1. LuAgCdZnTe₄ [P2₁, No. 4]: ML-r²SCAN+rVV10 bulk modulus 46 GPa
2. SnSiTe₃ [P2₁/c, No. 14]: ML-r²SCAN+D4 bulk modulus 16 GPa
3. Sc₂Au₉Ga [Immm, No. 71]: ML-r²SCAN bulk modulus 130 GPa
4. V₃SbO₁₀ [Pc, No. 7]: ML-r²SCAN+rVV10 bulk modulus 68 GPa